# ML estimates for possibly hypothetical materials (not calculations)

In0.8125Al0.1875As0.125P0.875/AlSb heterojunction on a (001) InP substrate; ML-HSE06 + SOC (remark: this method failed a lab check); valence band step from the second layer to the first layer: -0.91 eV
InxGa1−xAs (x = 0.125)/GaAs1−xSbx (x = 0.8125) heterojunction on a (001) AlP substrate; ML-HSE06 + SOC (remark: this method failed a lab check); valence band step from the second layer to the first layer: -0.96 eV
AlAs1−xSbx (x = 0.125)/Al0.5Ga0.5As0.6875P0.3125 heterojunction on a (001) GaAs substrate; ML-HSE06 + SOC (remark: this method failed a lab check); valence band step from the second layer to the first layer: 0.11 eV
In0.4375Ga0.5625As0.1875P0.8125/AlSb heterojunction on a (001) InP substrate; ML-HSE06 + SOC (remark: this method failed a lab check); valence band step from the second layer to the first layer: -0.61 eV
InxGa1−xAs (x = 0.375)/HgxCd1−xSe (x = 0.5625) heterojunction on a (001) InP substrate; ML-HSE06 + SOC (remark: this method failed a lab check); valence band step from the second layer to the first layer: 0.28 eV
Ge/In0.5Al0.1875Ga0.3125P on InP(001); ML-HSE06 + SOC (remark: this method failed a lab check); valence band step from the second layer to the first layer: 1.00 eV
HgxZn1−xSe (x = 0.375)/MgSe heterojunction on a (001) ZnTe substrate; ML-HSE06 + SOC (remark: this method failed a lab check); valence band step from the second layer to the first layer: 1.09 eV
In0.125Ga0.875Sb/GaSb on InP(001); ML-HSE06 + SOC (remark: this method failed a lab check); valence band step from the second layer to the first layer: 0.06 eV
ZnxCd1−xSe (x = 0.625)/In0.0625Ga0.9375P0.6875Sb0.3125 heterojunction on a (001) AlSb substrate; ML-HSE06 + SOC (remark: this method failed a lab check); valence band step from the second layer to the first layer: -0.98 eV
In0.375Al0.1875Ga0.4375As/In0.4375Ga0.5625As0.8125Sb0.1875 heterojunction on a (001) InP substrate; ML-HSE06 + SOC (remark: this method failed a lab check); valence band step from the second layer to the first layer: -0.29 eV
InAs1−xPx (x = 0.0625)/MgS heterojunction on a (001) GaAs substrate; ML-HSE06 + SOC (remark: this method failed a lab check); valence band step from the second layer to the first layer: 2.54 eV
In0.75Ga0.25P/In0.75Ga0.25As on InP(001); ML-HSE06 + SOC (remark: this method failed a lab check); valence band step from the second layer to the first layer: -0.42 eV